Rough figures, taken from calculations and perturbed at random.

Turning to Sn in place of Al, Ga or In at the interface of In0.5Al0.5As on In0.5Ga0.5As(001) (1.44×10¹⁴ per cm²), the approximate HSE06 energy of segregation to the interface from within In$_{0.5}$Al$_{0.5}$As amounts to -0.11 eV.
Method: approximate r2SCAN; property: segregation energy relative to bulk germanium; structure: gallium occupying Ge or Si lattice sites at the interface of germanium on (001)-oriented silicon (0.84×10¹⁴ per cm²); value: about 0.07 eV.
Question: For N replacing P at the interface between In$_{0.5}$Al$_{0.5}$P and the In$_{0.5}$Ga$_{0.5}$P(001) substrate (1.55×10¹⁴ per cm²), what is the energy of segregation to the interface from within In$_{0.5}$Ga$_{0.5}$P in approximate HSE06? Answer: -0.5 eV.
The approximate HSE06 functional places the segregation energy relative to bulk germanium for Ga in place of Ge or Si at the interface of Ge on Si(111) (1.95×10¹⁴ per cm²) at about 0.06 eV.
The predicted energy of segregation to the interface from within GaN for Al$_{0.25}$Ga$_{0.75}$N on GaN(0001) with Cu incorporated interstitially at the interface (2.85×10¹⁴ per cm²), using approximate r2SCAN, is -0.06 eV.
This section concerns In$_{0.5}$Al$_{0.5}$As on In$_{0.5}$Ga$_{0.5}$As(001) with F incorporated interstitially at the interface (1.44×10¹⁴ per cm²), whose energy of segregation to the interface from within In$_{0.5}$Ga$_{0.5}$As in approximate r2SCAN is -0.65 eV.
The energy of segregation to the interface from within Si$_{0.75}$Ge$_{0.25}$ for an interfacial B_Ge or B_Si defect in the Si$_{0.75}$Ge$_{0.25}$/Si(001) heterostructure (0.84×10¹⁴ per cm²) (remark: the alloy is an ordered stand-in), according to approximate r2SCAN, is 0.0 eV.
When the H interstitial at the interface between Ge and the Si(001) substrate (1.69×10¹⁴ per cm²) is treated with approximate HSE06, the segregation energy relative to bulk silicon is -0.01 eV.
The entry for Bi in place of Ge or Si at the interface of Si0.75Ge0.25 on Si(001) (0.84×10¹⁴ per cm²) (remark: the alloy is an ordered stand-in) records the approximate r2SCAN energy of segregation to the interface from within Si$_{0.75}$Ge$_{0.25}$ as -0.03 eV.
Q: What is the approximate r2SCAN segregation energy relative to bulk silicon for aluminum occupying Ge or Si lattice sites at the interface of germanium on (110)-oriented silicon (1.59×10¹⁴ per cm²)? A: -0.6 eV.
With approximate HSE06, the segregation energy relative to bulk silicon for an interfacial Te_Ge or Te_Si defect in the Si$_{0.5}$Ge$_{0.5}$/Si(111) heterostructure (1.95×10¹⁴ per cm²) (remark: the alloy is an ordered stand-in) is about -0.1 eV.
The approximate r2SCAN value of the segregation energy relative to bulk silicon for an interfacial Te_Ge or Te_Si defect in the Si$_{0.5}$Ge$_{0.5}$/Si(111) heterostructure (1.95×10¹⁴ per cm²) (remark: the alloy is an ordered stand-in) is about -0.1 eV.
Method: approximate HSE06; property: energy of segregation to the interface from within In$_{0.5}$Ga$_{0.5}$As; structure: C in place of As at the interface of In0.5Al0.5As on In0.5Ga0.5As(001) (1.44×10¹⁴ per cm²); value: about -0.2 eV.
